Values estimated by a neural network for materials that may not exist:

Calculations on tetragonal CsSc$_6$CoPd$_5$Al$_2$Te$_2$ [P$\bar{4}$m2] with ML-DFT-r2SCAN yield a shear modulus G of 26.8 GPa.
With ML-r2SCAN+rVV10, we obtain for tetragonal Y$_2$PPo [I4$_1$/amd] a shear modulus G of 44.1 GPa.
Calculations on monoclinic Ag$_6$Sn$_2$Ge$_3$Pd$_5$Au$_9$ [P2$_1$/m] with ML-DFT-r2SCAN yield a shear modulus G of 24.1 GPa.
Calculations on BaNiF6 [R-3m] with ML-r2SCAN+U yield a shear modulus G of 26.9 GPa.
Calculations on tetragonal In(NH$_3$)F$_3$ [I4/m] with ML-DFT-r2SCAN yield a shear modulus G of 23.0 GPa.
Calculations on rhombohedral Sb$_2$SiTe$_4$ [R$\bar{3}$m] with ML-DFT-r2SCAN yield a shear modulus G of 20.1 GPa.
With ML-DFT-r2SCAN, we obtain for rhombohedral TiTa$_4$W$_4$Sn [R3m] a shear modulus G of 84 GPa.
With ML-r2SCAN+rVV10, we obtain for monoclinic Ba$_4$Te$_2$SeS [P2/m] a shear modulus G of 21.8 GPa.
With ML-DFT-r2SCAN, we obtain for cubic B$_4$O$_3$Cl [Pm$\bar{3}$m] a shear modulus G of 16.8 GPa.
With ML-DFT-r2SCAN, we obtain for orthorhombic Y$_5$CuSn$_2$Pd$_3$Pt [Amm2] a shear modulus G of 38.0 GPa.
Calculations on TiK8Ga8Sb7 [P4mm] with ML-r2SCAN+rVV10 yield a shear modulus G of 13.0 GPa.
With ML-DFT-r2SCAN, we obtain for cubic K$_2$TaAsO$_6$ [Fm$\bar{3}$m] a shear modulus G of 150 GPa.
Calculations on tetragonal Ti$_5$Zn$_2$Sn [I4/mmm] with ML-DFT-r2SCAN yield a shear modulus G of 62 GPa.
With ML-DFT-r2SCAN, we obtain for hexagonal Ta$_5$Hg$_4$ [P6$_3$/mcm] a shear modulus G of 53 GPa.
Calculations on orthorhombic KRh$_4$P$_2$ [Cmmm] with ML-DFT-r2SCAN yield a shear modulus G of 43.6 GPa.
Calculations on orthorhombic Ca$_2$Te$_5$Cl$_2$ [Cmcm] with ML-DFT-r2SCAN yield a shear modulus G of 13.5 GPa.
With ML-DFT-r2SCAN, we obtain for orthorhombic Hf$_2$Ga$_3$In [Cmmm] a shear modulus G of 63 GPa.
Calculations on tetragonal Ca$_3$Zn$_4$Cu$_6$Ni$_3$Ge$_6$ [I$\bar{4}$m2] with ML-DFT-r2SCAN yield a shear modulus G of 42.8 GPa.
Calculations on hexagonal LaGa$_2$ [P6/mmm] with ML-DFT-r2SCAN yield a shear modulus G of 56 GPa.
With ML-r2SCAN+rVV10, we obtain for rhombohedral VW$_3$Se$_5$S$_3$ [R3m] a shear modulus G of 35.7 GPa.
With ML-r2SCAN+U, we obtain for orthorhombic Ni$_4$TiGeO$_8$ [Immm] a shear modulus G of 86 GPa.
With ML-r2SCAN+rVV10, we obtain for triclinic C$_{30}$H$_{28}$Cs$_2$O$_{14}$Zn$_3$ [P$\bar{1}$] a shear modulus G of 6.6 GPa.
With ML-r2SCAN+U, we obtain for monoclinic CdMn$_7$In$_{16}$O$_{32}$ [Cm] a shear modulus G of 51 GPa.
Calculations on hexagonal Ti$_7$B$_{10}$N$_2$ [P$\bar{6}$m2] with ML-DFT-r2SCAN yield a shear modulus G of 249 GPa.